ML estimates

With ML-DFT-HSE06, we obtain for P<sub>2</sub>Se<sub>6</sub>Sn [R3] a clamped-ion dielectric permittivity ε(∞) of 7.59.
Calculations on BaCu<sub>2</sub>O<sub>10</sub>Pb<sub>2</sub>PtY<sub>2</sub> [Cm] with ML-HSE06, on the structure from r2SCAN+U yield a clamped-ion dielectric permittivity ε(∞) of 5.18.
Calculations on Na<sub>3</sub>PaS<sub>8</sub>Y<sub>3</sub> [R-3c] with ML-r2SCAN and r2SCAN+rVV10 yield a clamped-ion dielectric permittivity ε(∞) of 4.86.
With ML-DFT-HSE06, we obtain for Na<sub>2</sub>S<sub>2</sub>Zn [Ibam] a clamped-ion dielectric permittivity ε(∞) of 3.94.
Calculations on Ca2InOsO6 [P21/c] with ML-DFT-HSE06 yield a clamped-ion dielectric permittivity ε(∞) of 4.68.
Calculations on AcH<sub>6</sub>SbSe<sub>6</sub>Zr<sub>3</sub> [P-1] with ML-DFT-r2SCAN yield a clamped-ion dielectric permittivity ε(∞) of 9.7.
Calculations on AlGeTe [I-43m] with ML-DFT-r2SCAN yield a r2SCAN high-frequency relative permittivity of 9.3.
With ML-DFT-r2SCAN, we obtain for O<sub>5</sub>Sr<sub>4</sub>Zn [P2<sub>1</sub>] a r2SCAN high-frequency relative permittivity of 3.61.
With ML-DFT-HSE06, we obtain for CaPbSe<sub>3</sub>Sr [I4mm] a clamped-ion dielectric permittivity ε(∞) of 7.38.
With ML-DFT-HSE06, we obtain for BLa<sub>3</sub>O<sub>9</sub>W [P6<sub>3</sub>] a clamped-ion dielectric permittivity ε(∞) of 3.90.
With ML-DFT-HSE06, we obtain for KCl (potassium chloride) [P6<sub>3</sub>mc] a clamped-ion dielectric permittivity ε(∞) of 2.20.
With ML-DFT-r2SCAN, we obtain for ordered Rb<sub>2</sub>TeSe<sub>1.5</sub>S<sub>0.5</sub> [Pm] a r2SCAN high-frequency relative permittivity of 5.59.
With ML-r2SCAN and HSE06, we obtain for AuLaO<sub>12</sub>Ru<sub>2</sub>Y<sub>4</sub> [P-1] a clamped-ion dielectric permittivity ε(∞) of 5.14.
Calculations on Rb3MgF5 [I4/mcm] with ML-DFT-r2SCAN yield a r2SCAN high-frequency relative permittivity of 1.96.
With ML-r2SCAN and r2SCAN+rVV10, we obtain for Cs<sub>6</sub>S<sub>8</sub>TeV<sub>4</sub> [C2/c] a clamped-ion dielectric permittivity ε(∞) of 4.77.
With ML-DFT-r2SCAN, we obtain for BaO<sub>6</sub>TiY<sub>2</sub> [P4<sub>2</sub>/n] a clamped-ion dielectric permittivity ε(∞) of 4.36.
With ML-DFT-r2SCAN, we obtain for AsFO<sub>4</sub>Ti [C2/c] a clamped-ion dielectric permittivity ε(∞) of 3.93.
Calculations on CaCd<sub>4</sub>SSe<sub>4</sub> [P-1] with ML-r2SCAN and PBEsol+U yield a clamped-ion dielectric permittivity ε(∞) of 6.46.
With ML-HSE06, on the structure from r2SCAN+rVV10, we obtain for Ca<sub>4</sub>SiTe<sub>2</sub> [I-42d] a high-frequency dielectric constant (HSE06) of 8.6.
With ML-DFT-HSE06, we obtain for Li<sub>2</sub>Se (lithium selenide) [Pnma] a clamped-ion dielectric permittivity ε(∞) of 4.43.
Calculations on Ba3Cl4I2 [C2/c] with ML-DFT-HSE06 yield a clamped-ion dielectric permittivity ε(∞) of 3.24.
Calculations on MgI2 [P-3m1] with ML-DFT-HSE06 yield a clamped-ion dielectric permittivity ε(∞) of 4.00.
With ML-DFT-HSE06, we obtain for O<sub>6</sub>Sc<sub>3</sub>Ti [R3] a clamped-ion dielectric permittivity ε(∞) of 4.38.
Calculations on SrFe2Al2O7 [R32] with ML-DFT-HSE06 yield a clamped-ion dielectric permittivity ε(∞) of 2.92.
Calculations on AgF<sub>3</sub> (silver trifluoride) [Pnma] with ML-DFT-r2SCAN yield a r2SCAN high-frequency relative permittivity of 8.6.
With ML-r2SCAN and r2SCAN+rVV10, we obtain for Pr2TeSe2 [I-42d] a clamped-ion dielectric permittivity ε(∞) of 9.3.
Calculations on BaBi<sub>2</sub>O<sub>4</sub> [C2/m] with ML-DFT-r2SCAN yield a r2SCAN high-frequency relative permittivity of 4.45.
Calculations on Ca(ClO<sub>4</sub>)<sub>2</sub> (calcium perchlorate) [Fddd] with ML-DFT-r2SCAN yield a clamped-ion dielectric permittivity ε(∞) of 2.47.
Calculations on CsN<sub>4</sub>TaW [I-4] with ML-DFT-HSE06 yield a clamped-ion dielectric permittivity ε(∞) of 5.00.
With ML-DFT-HSE06, we obtain for Ca<sub>2</sub>O<sub>3</sub>Zn [Immm] a clamped-ion dielectric permittivity ε(∞) of 3.71.
With ML-r2SCANh, we obtain for HfN<sub>6</sub>Ti<sub>2</sub>Zn<sub>3</sub> [Pna2<sub>1</sub>] a clamped-ion dielectric permittivity ε(∞) of 6.41.
Calculations on ordered Zn<sub>0.2</sub>Mg<sub>0.8</sub>O [Immm] with ML-DFT-HSE06 yield a clamped-ion dielectric permittivity ε(∞) of 3.22.